Surrogate-model predictions for possibly hypothetical materials (not simulated directly).

When MgB2C2 in Cmce is calculated with ML-r²SCAN+rVV10, the Young's modulus is 267 GPa.
We ran ML-r²SCAN+rVV10 on Ag3InP2 in Pm and found that its states at Fermi level is 0.152 per eV per atom.
We ran ML-r2SCAN meta-GGA on Y3SbO7 in P-1 and found that its highest phonon frequency is 789 cm-1.
When Mn3CoCuO8 in C2/m is calculated with ML-r²SCAN+U, the magnon bandwidth is 91 meV.
We ran ML-r2SCAN meta-GGA on InTi3CN in P-3m1 and found that its net magnetic moment is 0.000 μB per atom.
We ran ML-r2SCAN meta-GGA on Hf5IrCu4 in P4/mmm and found that its least unscreened plasma energy over polarisations is 2.33 eV.
We ran ML-r2SCAN meta-GGA on SrNiGa2 in F222 and found that its interband ε2 (1.5 eV) is 19.2.
We ran ML-r2SCAN meta-GGA on Ba2Ag7Ga2 in C2/m and found that its lowest plasmon is 8.1 eV.